None of the values below was calculated or measured; each is a machine-learned estimate of what the named method would yield. Some random noise has been added.

The estimated r2SCAN prediction for the segregation energy of one Sc atom in an interstitial position at the interface that Si(111) forms with Sn (remark: an idealized interface) is -2.0 eV.
The table lists the estimated r2SCAN interfacial segregation energy for the Zr interstitial at the buried interface of TaNi2-covered Si(111) (remark: an idealized interface) as -1.7 eV.
Density functional theory with estimated r2SCAN puts the minimum segregation energy (interface minus semiconductor interior, at the most favourable site) for the Pd interstitial placed at the Ag-on-Si(110) interface (remark: an idealized interface) at -1.5 eV.
Based on estimated HSE06, the defect binding energy (pair and separate parts all uncharged, positive means bound) for Bi occupying one S site next to the S vacancy in bulk 2H-MoS2 is estimated at 0.96 eV.
